1. rhombohedral NbVC₂ (R3̄m): ML-PBEsol electron-phonon resistivity at 300 K 30.7 μΩ·cm
2. a-Y₁₆Si₃₁Se₅₃: ML-r2SCAN+rVV10 (remark: a learned potential made the glass) E_form -0.74 eV per atom
3. cubic Sc₂CuTe₄ (Fd3̄m): ML-PBEsol electron-phonon resistivity at 300 K 51 μΩ·cm
4. CsRb2GaTeCl9 (P-3): ML-HSE06 optical permittivity ε_opt 3.04
5. SrVO₃ on top of Si(001): ML-r2SCAN with HSE06 band edges (remark: this method failed a lab check) electron injection barrier 0.50 eV
6. InAlSb2 (I-42d), Sb on In's site: ML-HSE06 (remark: further charges may be stable) trap level E_t − E_v (1+/0) 0.73 eV
7. WSi₂N₄ monolayer on a CuZn(110) electrode: ML-r2SCAN+rVV10 with HSE06 band edges (remark: this method failed a lab check) electron injection barrier 1.49 eV
8. trigonal PbLi₂F₆ (P3̄m1), (011̄2) facet: ML-r2SCAN surface energy per unit area 0.30 J/m^2
9. trigonal CoSi₃Ni₂Pd₃ (P3̄m1): ML-r2SCAN intraband plasma frequency 4.13 eV
10. AuGe3 (P-4m2), Ge migration by the vacancy mechanism, path: the easiest: ML-r2SCAN on a learned potential's paths migration barrier E_m 0.34 eV
11. cubic ordered Ga₀.₈₇₅Al₀.₁₂₅P (F4̄3m), aluminum diffusing interstitially, ion charge: 3, path: the easiest: ML-HSE06 on a learned potential's paths migration barrier E_m 1.30 eV
12. orthorhombic PbTlPSe₄ (Pna2₁): ML-r2SCAN+rVV10 effective mass (holes) 1.10 m_0
13. monoclinic C₁₃H₁₃N₃O₂ (P2₁): ML-r2SCAN+rVV10 effective mass (holes) 9.3 m_0
14. a-Ge₄₁Sb₉Te₅₀: an ML model of a learned potential ρ 5.57 g/cm3
15. orthorhombic InHoHg₂Se₅ (Cmc2₁): ML-r2SCAN+rVV10 modulus of elasticity in shear 16.9 GPa
16. Al14CuRu8Rh7 (I4/mmm): ML-r2SCAN modulus of elasticity in shear 122 GPa